Surrogate-model predictions

Crystal & Space group & Case & Functional & Remark & Result \\
\hline
gallium antimonide-I & - & interstitial Ni atom paired with N incorporated on the Sb sublattice & ML-estimated HSE & - & complex binding energy (Fermi energy at the conduction band edge, positive means attraction) 0.26 eV \\
m-hafnium oxide & - & Li incorporated on the Hf sublattice paired with Ca incorporated on the Hf sublattice & surrogate HSE & - & complex binding energy (neutral defects, positive means attraction) 1.25 eV \\
m-zirconia & - & interstitial H atom paired with Si incorporated on the O sublattice & ML-HSE & - & complex binding energy (Si$_{O}$′′ + H$_{i}$′ ⇌ (Si$_{O}$–H$_{i}$)′′′, positive means attraction) 0.03 eV \\
wurtzite GaN & P63mc & S on N's site next to a vacancy of N & ML-HSE & - & complex binding energy (neutral defects, positive means attraction) 1.04 eV \\
quartz (silica) & P3$_2$21 & interstitial Be atom paired with F incorporated on the O sublattice & ML-estimated HSE & - & complex binding energy (Fermi energy at mid-gap, positive means attraction) 1.4 eV \\
corundum alumina & - & migration of the Co interstitial, q=+2 & ML-predicted r²SCAN & - & migration barrier 3.22 eV \\
4H-SiC & P63mc & Cr on C's site next to S on Si's site & estimated HSE & shallow levels aren't counted & (+3/+2) triple donor level below the conduction band 2.99 eV \\
c-silicon & - & Pd at a substitutional site paired with B at a substitutional site & ML-predicted HSE & - & complex binding energy (B$_{Si}$′ + Pd$_{Si}^{••}$ ⇌ (B$_{Si}$–Pd$_{Si}$)$^{•}$, positive means attraction) 0.71 eV \\
ZB gallium arsenide & - & interstitial Li atom paired with S incorporated on the As sublattice & estimated HSE & shallow levels aren't counted & (+2/0) transition level above the valence band 1.14 eV \\
InGaZnO$_4$ (IGZO) & P2/m & Mn incorporated on the Ga sublattice paired with As incorporated on the O sublattice, chemically ordered alloy & ML-estimated HSE & - & complex binding energy (neutral defects, positive means attraction) 0.5 eV \\
wurtzite aluminum nitride & - & migration of the Sb interstitial, q=+3 & estimated r²SCAN & - & migration barrier 1.96 eV \\
beta-gallium oxide & C2/m & interstitial Cl atom paired with Mg incorporated on the Ga sublattice & ML-estimated HSE & - & complex binding energy (Fermi energy at the conduction band edge, positive means attraction) 0.15 eV \\
C & Fd-3m & F on C's site next to interstitial Na & estimated HSE & - & complex binding energy (F$_{C}$′′ + Na$_{i}^{•}$ ⇌ (F$_{C}$–Na$_{i}$)′, positive means attraction) 5.05 eV \\
LaAlO3 & R-3c & vanadium migration by the interstitial mechanism, rhombohedral, charge 0 & ML-HSE & - & migration barrier 1.71 eV \\
cubic yttrium oxide & - & interstitial Ni atom paired with Zr incorporated on the Y sublattice & ML-predicted HSE & - & complex binding energy (Zr$_{Y}^{•}$ + Ni$_{i}^{•}$ ⇌ (Zr$_{Y}$–Ni$_{i}$)$^{••}$, positive means attraction) -0.09 eV \\
A-type lanthanum oxide & - & Na incorporated on the La sublattice paired with F incorporated on the O sublattice & surrogate HSE & - & complex binding energy (Fermi energy at the conduction band edge, positive means attraction) 0.16 eV \\